Q: What does ML-r²SCAN give for Y4MgAl2Sn2Ir5 (space group P21/m)?
A: The ωp,min is 2.25 eV.

Task: estimate the ML-r2SCAN shifted to the HSE06 gap+SOC result for BiGa3BH10 (space group C2/m, monoclinic).
Answer: double refraction for 589 nm light 0.43